At the ML-r²SCAN+rVV10 level, amorphous boron titanium silicon oxide (B0.68Ti0.27Si0.05O1.66) (remark: a learned potential made the glass) shows a formation energy of -2.74 eV atom⁻¹.
At the ML-r²SCAN+rVV10 level, TlEu2At5 (P2_1/c) shows a CBM effective mass of 0.53 m_0.